1. Ca3MoO5 in P63/mmc, neutral O vacancy, under oxygen-rich conditions: ML-DFT (r2SCAN) defect formation energy 5.3 eV
2. Ba2CaGa6Se12 in R-3, neutral Ga vacancy, under gallium-rich conditions: ML-DFT (r2SCAN) defect formation energy 3.4 eV
3. MnFe2 in Cmcm, neutral Fe vacancy, under iron-rich conditions: ML-DFT (r2SCAN) defect formation energy 1.6 eV
4. Sc3AsSe2 in R-3m, neutral Sc vacancy, under scandium-rich conditions: ML-DFT (r2SCAN) defect formation energy 1.4 eV
5. CaCo2Ge2 in I4/mmm, neutral Ge vacancy, under germanium-rich conditions: ML-DFT (r2SCAN) defect formation energy 3.0 eV
6. TlCr2Se4 in P2/m, neutral Se vacancy, under selenium-rich conditions: ML-DFT (r2SCAN) defect formation energy 1.6 eV
7. ordered NiGa0.8Al0.2 in P4/mmm, neutral Al vacancy, under aluminum-rich conditions: ML-DFT (r2SCAN) defect formation energy 1.5 eV
8. Cs2Pt3Se4 in Fmmm, neutral Se vacancy, under selenium-rich conditions: ML-DFT (r2SCAN) defect formation energy 2.6 eV
9. Ti3Cu2Si3 in Cmcm, neutral Cu vacancy, Cu-rich: ML-DFT (r2SCAN) defect formation energy 1.2 eV
10. FePtIr3 in Cmcm, neutral Ir vacancy, under iridium-rich conditions: ML-DFT (r2SCAN) defect formation energy 1.4 eV
11. Zr2Si2AsTe in P4/nmm, neutral As vacancy, under arsenic-rich conditions: ML-DFT (r2SCAN) defect formation energy 2.1 eV
12. CaSnSe2 in R-3m, neutral Se vacancy, under selenium-rich conditions: ML-r2SCAN+rVV10 defect formation energy 3.4 eV
13. Ra3GaN3 in Pnma, neutral N vacancy, under nitrogen-rich conditions: ML-DFT (r2SCAN) defect formation energy 0.9 eV
14. PbZr2O6 in C2/m, neutral O vacancy, under oxygen-rich conditions: ML-DFT (r2SCAN) defect formation energy 1.8 eV
15. Li6Y5Al9Ni4Ag6 in P-6m2, neutral Al vacancy, Al-rich: ML-DFT (r2SCAN) defect formation energy 1.8 eV
16. FeCrAuO6 in P42nm, neutral O vacancy, under oxygen-rich conditions: ML-DFT (r2SCAN) defect formation energy 1.1 eV